C₁₄H₁₁O₄Rb [C2/c], (110) surface by ML-r²SCAN+rVV10 => surface formation energy 0.14 J m⁻²
Sc₂P (scandium phosphide) [P4₂/mnm], (103) surface by ML-DFT (PBEsol) => surface formation energy 1.45 J m⁻²
Ag₄V₃Ta₃K₄O₂₀ [Cm], (110) surface by ML-r2SCAN meta-GGA => surface formation energy 0.61 J m⁻²
SnAl₄Sb₂Se [I4̄], (121) surface by ML-r2SCAN meta-GGA => surface formation energy 0.64 J m⁻²